ML-HSE predicts that S_i in gallium(III) sulfide (Ga2S3) (space group I4_1/amd) (remark: further charges may be stable) has a (0/+) level relative to the valence band maximum of 0.9 eV. ML-r2SCAN+rVV10 with HSE06 band edges predicts that InSiTe3 (0001) (P-31m)/SrF2 (111) (Fm-3m) has a valence band offset of InSiTe3 with respect to SrF2 of 3.9 eV. ML-r²SCAN predicts that the magnesium calcium gallium sulfide Mg3CaGa8S16 (space group P-4) has an incompressibility of 45 GPa. ML-PBEsol+U predicts that Yb(IO3)3 (space group P2_1/c) has an ε_∞ of 4.2. ML-r2SCAN+rVV10 gives 1L MoSi2N4 in contact with Pb (110) an energy per unit area to separate the interface into unrelaxed slabs of 0.3 J/m2. ML-r²SCAN gives K2CdSiS4 (space group Pca2_1) a formation energy from the elements of -1.2 eV/atom. ML-r²SCAN predicts that ZrTi2S (space group Cmc21) has a formation energy from the elements of -0.9 eV/atom. ML-r2SCAN+rVV10 predicts that TbTe (100) (Fm-3m)/Si3Ge (110) (P-4m2) [diamond structure (100)] (remark: this method failed a lab check) has a work of interfacial separation of 1.5 J/m2. ML-r²SCAN predicts that the (210) facet of dicalcium ruthenate (Ca2RuO4) (space group Pbca) has an IP of 4.0 eV. ML-r²SCAN predicts that PdRu2 intermetallic (space group Cm) has an incompressibility of 277 GPa. ML-r²SCAN predicts that one zirconium and one antimony atom with their lattice sites swapped in zirconium nickel aluminum antimonide Zr2Ni2AlSb (space group I-42d) (charge: 0) has a site-exchange energy for two neighboring atoms of 3.6 eV. ML-r2SCAN+rVV10 gives amorphous Nb2O5-Y2O3-SnO2 (molar ratio 44.5:23.5:31.9) (remark: a learned potential made the glass) a mass density of 5.2 g/cm3. ML-r2SCAN+rVV10 predicts that P63/mmc MoS2(0001) on I41/a BaMoO4(112) (remark: this method failed a lab check) has a work of interfacial separation of 0.3 J/m2. ML-r²SCAN predicts that YCoGa4 intermetallic (space group Cmcm) has a plasma energy ħω_p of 4.3 eV. ML-r2SCAN+U predicts that KMnScF6 (space group P3) has a shear modulus of 21 GPa. ML-r²SCAN gives the (010) facet of copper indium selenide Cu2InSe3 (space group Imm2) an E_vac − E_F of 5.6 eV.